Predictions of a model fitted to DFT for materials that may not exist.

Task: estimate the ML-r²SCAN result for a solid solution of beryllium in tantalum at a temperature of 600 K.
Answer: free energy of segregation to grain boundaries -1.8 eV

Task: estimate the ML-r²SCAN result for a solid solution of ruthenium in iridium at a temperature of 450 K.
Answer: free energy of segregation to grain boundaries -0.1 eV

Task: estimate the ML-r²SCAN result for a solid solution of arsenic in copper at a temperature of 650 K.
Answer: free energy of segregation to grain boundaries -0.6 eV

Task: estimate the ML-r²SCAN result for a solid solution of lead in silver at a temperature of 400 K.
Answer: free energy of segregation to grain boundaries -0.3 eV

Task: estimate the ML-r²SCAN result for a solid solution of thallium in cobalt at a temperature of 750 K.
Answer: free energy of segregation to grain boundaries -0.9 eV

Task: estimate the ML-r²SCAN result for a solid solution of indium in rhodium at a temperature of 700 K.
Answer: free energy of segregation to grain boundaries -0.5 eV

Q: What does ML-r²SCAN give for a solid solution of carbon in molybdenum at a temperature of 600 K?
A: The free energy of segregation to grain boundaries is -2.3 eV.

Task: estimate the ML-r²SCAN result for O in Ni at 800 K.
Answer: free energy of segregation to grain boundaries -1.3 eV

Task: estimate the ML-r²SCAN result for a solid solution of thallium in silver at a temperature of 800 K.
Answer: free energy of segregation to grain boundaries -0.2 eV

Q: What does ML-r²SCAN give for Pd in Al at 450 K?
A: The free energy of segregation to grain boundaries is -0.4 eV.

Q: What does ML-r²SCAN give for a solid solution of fluorine in gold at a temperature of 650 K?
A: The free energy of segregation to grain boundaries is -0.4 eV.

Task: estimate the ML-r²SCAN result for a solid solution of nitrogen in molybdenum at a temperature of 850 K.
Answer: free energy of segregation to grain boundaries -2.1 eV

Q: What does ML-r²SCAN give for Rh in Ru at 600 K?
A: The free energy of segregation to grain boundaries is -0.2 eV.

Q: What does ML-r²SCAN give for a solid solution of sodium in molybdenum at a temperature of 800 K?
A: The free energy of segregation to grain boundaries is -1.1 eV.

Q: What does ML-r²SCAN give for a solid solution of titanium in molybdenum at a temperature of 900 K?
A: The free energy of segregation to grain boundaries is -0.1 eV.

Task: estimate the ML-r²SCAN result for Pd in Al at 550 K.
Answer: free energy of segregation to grain boundaries -0.4 eV